This document contains no calculations or measurements, only machine-learned estimates of what each named method would give. Some random noise has been added.

The value we adopt for the estimated r2SCAN+rVV10 work of adhesion (energy per area to part the interface into relaxed surfaces, leaving the impurity where the energy is lower) of HfC(001) (rock salt structure) covered first with 1.00 ML of sulfur and then with Al3Sc(111) (remark: this method has passed no lab check, and failed one on pairs that react) is 2.1 J/m².
The entry for Mo(110) on LaAlO3(10-14) (rhombohedral perovskite structure) with an amount of hydrogen equivalent to 1/3 ML trapped beneath the film (remark: this method failed a lab check: a work of adhesion's change between two substrates) records the estimated r2SCAN+rVV10 impurity-modified work of separation as 1.7 J/m².
Evaluating the work of adhesion (energy per area to part the interface into relaxed surfaces, leaving the impurity where the energy is lower) for Ag(111) bonded to TiSi-terminated Ti5Si3(10-11) (Mn5Si3 structure) with boron at 2.5 atoms per nm² in between (remark: this method has passed no lab check, and failed one on pairs that react) with estimated r2SCAN+rVV10 gives about 2.26 J/m².
System: the Pd(111)/MoB(112) (α-MoB structure) junction incorporating 7.8 atoms/nm² of magnesium (remark: not checked against measurements); functional: estimated DFT-r2SCAN; film-substrate work of separation (including relaxation, with the impurity remaining on the surface where it is more stable): 1.9 J/m².
[estimated r2SCAN+rVV10] The relaxed work of adhesion for a film of Nb(110) on LiF(110) (rock salt structure) with 7.5e14 atoms/cm² of carbon at the interface (remark: this method failed a lab check: a work of adhesion's change between two substrates) is about 0.8 J/m².
The value we adopt for the estimated r2SCAN+rVV10 relaxed separation energy per unit area of a film of Zn(0001) on LaScO3(100) (orthorhombic perovskite structure) with 6.6 atoms/nm² of sulfur at the interface (remark: this method failed a lab check: a work of adhesion's change between two substrates) is about 1.1 J/m².
For a system consisting of the Li(110)/Mo2C(111) (ζ-Fe2N structure) junction incorporating titanium at 3.1 atoms per nm² (remark: not checked against measurements), the estimated DFT-r2SCAN relaxed separation work is 2.09 J/m².
Using estimated DFT-r2SCAN, we find that the relaxed work of separation (cost per unit area of detaching the film, with the impurity on the more favourable face) for Ni(001)/TiO2(110) (rutile structure) with carbon at a coverage of 0.23 ML between film and substrate (remark: not checked against measurements) is 0.98 J/m².
For Au(001) on Pd2Si(0001) (Fe2P structure) with phosphorus at a coverage of 1.15 ML between them (remark: not checked against measurements), we find the estimated DFT-r2SCAN relaxed work of separation (cost per unit area of detaching the film, with the impurity on the more favourable face) to be about 1.1 J/m².
Question: For the Ag(111)/B-terminated TaB2(0001) (aluminium diboride structure) interface with 6.9 atoms/nm² of nitrogen (remark: not checked against measurements), what is the relaxed separation energy per unit area in estimated DFT-r2SCAN? Answer: 1.09 J/m².
The estimated DFT-r2SCAN relaxed film-substrate work of separation for ScB2(10-11) (aluminium diboride structure) covered first with 11.9 atoms/nm² of zirconium and then with AgMg(110) (remark: not checked against measurements) is 2.1 J/m².
Checked the estimated r2SCAN+rVV10 work of separation (relaxed, with the impurity staying on whichever surface gives the lower energy) for Ti(0001) deposited over 0.58 ML of zirconium on YF3(001) (β-YF3 structure) (remark: this method failed a lab check: a work of adhesion's change between two substrates) and got about 1.07 J/m².
The estimated r2SCAN+rVV10 result for the film-substrate work of separation (including relaxation, with the impurity remaining on the surface where it is more stable) of Ta2B(101) (CuAl2 structure) coated with Nb(110), with 6.9e14 atoms/cm² of oxygen at the boundary (remark: this method has passed no lab check, and failed one on pairs that react) is 3.21 J/m².
Next is the Sn(100)-on-SiO2(111) (α-cristobalite structure) interface carrying chlorine at a coverage of 0.92 ML (remark: this method failed a lab check: a work of adhesion's change between two substrates), where estimated r2SCAN+rVV10 puts the relaxed work of separation at 0.5 J/m².
